Estimates from a network trained on simulations.

[ML-r2SCAN+rVV10] Sr (111)/Zr-terminated Zr₂SnC (0001) (211 MAX type) interface (remark: this method failed a lab check): interface separation energy = 1.89 J m-2
[ML-r²SCAN] BaAg₃Au (space group I4mm, #107): ħω_p = 4.27 eV
[ML-r2SCAN+rVV10 with HSE06 band edges] monolayer antimonene on Au(110) (remark: this method failed a lab check): barrier height ΦBn = 0.73 eV
[ML-r²SCAN] Tb₂MgIr₆Al₉ (space group P6/mmm, #191): resistivity ρ at 300 K = 30.3 μΩ cm
[ML-RPBE] Co₃Hf (021) (space group Cmcm, #63): carbon adsorption energy calculated with the RPBE functional = 1.22 eV
[ML-r2SCAN with HSE06's shift] melt-quenched amorphous Ge₁₉Te₄₉Se₃₂ (at.%) (remark: a learned potential made the glass; this method failed a lab check): predicted Tauc gap energy ET = 0.90 eV
[ML-r²SCAN] Ba₈Ti₃MoPd₁₅Pt₂ (space group P4̄2m, #111): formation enthalpy = -0.55 eV/atom
[ML-r2SCAN+rVV10] Cs₅H₃I₂ (space group C2/m, #12): predicted VBM–CBM gap = 3.17 eV